Output of a DFT surrogate for possibly hypothetical materials (not simulated directly)

Calculations on amorphous aluminum-germanium-selenium-sulfur (13 at.% Al, 17 at.% Ge, 59 at.% Se and 11 at.% S) with ML-r2SCAN+D3 (remark: a learned potential made the glass) yield a formation energy of -0.36 eV/atom.

With ML-r2SCAN+D3, we obtain for amorphous gallium-antimony-tellurium-selenium (10 at.% Ga, 52 at.% Sb, 16 at.% Te and 22 at.% Se) (remark: a learned potential made the glass) a formation energy of -0.12 eV/atom.

Calculations on amorphous Si44Ta37Y19 oxide with ML-r2SCAN (remark: a learned potential made the glass) yield a formation energy of -3.09 eV/atom.

With ML-r2SCAN, we obtain for amorphous Si$_{18.4}$Sr$_{11}$Y$_{9.8}$O$_{57.8}$N$_{3}$ (remark: a learned potential made the glass) a formation energy of -3.20 eV/atom.

With ML-r2SCAN+D3, we obtain for amorphous As20Se8S58Te14 (remark: a learned potential made the glass) a formation energy of 0.02 eV/atom.

Calculations on amorphous silicon-selenium (7 at.% Si and 93 at.% Se) with ML-r2SCAN+D3 (remark: a learned potential made the glass) yield a formation energy of -0.01 eV/atom.

Calculations on amorphous La62Si30Sc8 oxide with ML-r2SCAN (remark: a learned potential made the glass) yield a formation energy of -3.47 eV/atom.

With ML-r2SCAN+D3, we obtain for amorphous aluminum-tellurium-sulfur (13 at.% Al, 70 at.% Te and 17 at.% S) (remark: a learned potential made the glass) a formation energy of -0.12 eV/atom.

With ML-r2SCAN, we obtain for amorphous S92Ti5Sc3 oxynitride with 10% N (remark: a learned potential made the glass) a formation energy of -1.92 eV/atom.

Calculations on amorphous Si$_{20.1}$Mg$_{9.5}$La$_{5.3}$Al$_{3}$O$_{62.1}$ with ML-r2SCAN (remark: a learned potential made the glass) yield a formation energy of -3.07 eV/atom.

With ML-r2SCAN, we obtain for amorphous Al$_{20.3}$Mg$_{14.1}$Si$_{7}$O$_{58.6}$ (remark: a learned potential made the glass) a formation energy of -3.01 eV/atom.

With ML-r2SCAN, we obtain for amorphous Al$_{15.9}$Si$_{15.2}$Y$_{5.9}$O$_{63}$ (remark: a learned potential made the glass) a formation energy of -3.14 eV/atom.